ML estimates for known or invented materials (not calculations).

At the ML-r2SCAN meta-GGA level, Ca8Nb3SnI12 [Pnc2] shows a modulus of elasticity in tension of 35 GPa.